Machine-learning estimates, not calculations

ML-estimated HSE06 gives Cl in an interstitial position neighboring vanadium in an interstitial position in beta-CSi (remark: shallow levels aren't counted) an ε(3+/2+) − E_v of 0.41 eV.
estimated HSE06 gives the Sc_Si substitutional defect as a nearest neighbour of an interstitial Na atom in alpha-quartz SiO2 in P3221 (remark: shallow levels aren't counted) a thermodynamic charge transition level (+1/0) from the valence band of 0.67 eV.
estimated HSE06 predicts that a vacant oxygen site beside arsenic at an oxygen site in alpha-Al2O3 in R-3c (remark: shallow levels aren't counted) has a +5/+4 level, VBM-referenced of 0.64 eV.
ML-estimated HSE06 predicts that the Be_Al-C_i complex in wurtzite AlN (remark: shallow levels aren't counted) has an energy of the -1/-2 transition above the valence band top of 4.63 eV.
ML-estimated HSE06 predicts that Ba on Hf's site next to Re on Hf's site in baddeleyite-type HfO2 (remark: shallow levels aren't counted) has a E(-1/-2) − E_VBM of 4.22 eV.
surrogate HSE06 predicts that substitutional C on the O site paired with an interstitial vanadium atom in hafnon (hafnium silicate) (remark: shallow levels aren't counted) has an ε(3+/2+) − Ev of 1.99 eV.
ML-predicted HSE06 predicts that the C_N-Se_N complex in wurtzite GaN in P63mc (remark: shallow levels aren't counted) has a transition level above valence band (+1/0) of 0.56 eV.
ML-estimated HSE06 predicts that a Ca atom occupying a Zr site next to Sb in place of one Zr atom in monoclinic ZrO2 (remark: shallow levels aren't counted) has a ε(+1/-1) − E_V of 1.14 eV.